Surrogate-model predictions

| crystal | system | theory | migration barrier [eV] |
|---|---|---|---|
| anatase TiO$_2$ | diffusion of the Cu$_{\mathrm{Ti}}$-V$_{\mathrm{Ti}}$ complex, 6- charge state | estimated DFT (r2SCAN) | 2.01 |
| zincblende GaAs | interstitial Cu (Cu$_{\mathrm{i}}$) diffusion, neutral charge state | ML-predicted DFT (r2SCAN) | 0.32 |